{"formula": "Ca2Sn", "sg": "Pnma", "case": "lithium dopant on a calcium site, in the growth that favours it most", "xc": "ML-r²SCAN with HSE06 band edges", "remark": "further charges may be stable", "defect formation energy E^f for a mid-gap Fermi level [eV]": 0.03}
{"formula": "Ga2O3", "sg": "C2/m", "case": "beryllium dopant on a gallium site, in the growth that favours it most", "xc": "ML-r²SCAN with HSE06 band edges", "remark": "further charges may be stable", "defect formation energy E^f for a mid-gap Fermi level [eV]": 1.40}
{"formula": "Bi6MoO12", "sg": "R-3", "case": "interstitial Mg", "xc": "an ML model of the study of a defect (r²SCAN, against HSE06's band edges, with one trapped carrier's self-interaction removed)", "remark": "further charges may be stable", "ΔE_f of the defect at midgap under optimal growth conditions for its formation [eV]": 0.49}
{"formula": "TiS2", "sg": "R-3m", "case": "Sc on Ti's site, in the growth that favours it most", "xc": "ML-r²SCAN+rVV10 with HSE06 band edges", "remark": "further charges may be stable", "defect formation energy E^f for a mid-gap Fermi level [eV]": 0.61}